These calculated values have been blurred a little, so none is exact.

For Al substituting for Ga or In at the In0.25Ga0.75N/GaN(0001) interface (2.85×10¹⁴ per cm²), approximate HSE06 gives the energy relative to the main interface site (in place of Ga, in the first atomic layer of GaN) as -0.02 eV.
Result for WTeSe on MoTe2, approximate r2SCAN+rVV10 with HSE06 band edges level, electron barrier from the lower sheet into the upper: 0.1 eV.
Modelling Cd in Ag at 550 K with approximate r2SCAN, one finds that the free energy of segregation to grain boundaries is -0.07 eV.
According to approximate r2SCAN, the migration barrier (in all three dimensions) for Sn migration by the interstitial mechanism in In2O3 (Ia-3, bixbyite, charge +4) (remark: In r2SCAN a form with the displaced host atom further from the guest, or the host further rearranged, lies up to 0.9 eV below the lowest compact form; The r2SCAN search in 320 sites also met a path whose top is at only about 1.4 eV; The lowest form's or the saddle's largest moves, in the smaller cell and then in HSE06, add up to over 0.8 Å, so HSE06's value is less sure) equals 1.53 eV.
Approximate r2SCAN lowest energy found relative to the nearest pair (charge +2, 5.03 Å apart) for a defect pair of a F-for-O substitution and a F-for-O substitution in monoclinic ZrO2 (P2_1/c): about 0.02 eV.
The segregation energy per defect obtained with approximate r2SCAN (VASP, on a learned potential's structure, coarse mesh) for a Σ13(320) GB in Rh with S_i (site 1) + Si_Rh (roomy site) + P_Rh (tight site) is -1.0 eV.
For a defect pair of a Mg-for-Ga substitution and a Mg-for-Ga substitution in GaP, the binding energy (positive if they attract) (Mg_Ga(-1) + Mg_Ga(-1) + h⁺ → Mg_Ga–Mg_Ga(-1)) expected from approximate HSE06 is about -0.06 eV.
[approximate HSE06] The transition level above valence band (-2/-3) for a defect pair of a vacancy on the Ga sublattice and a N-for-P substitution in GaP (remark: N_P–v_Ga can rearrange into a lower defect) is about 0.77 eV.
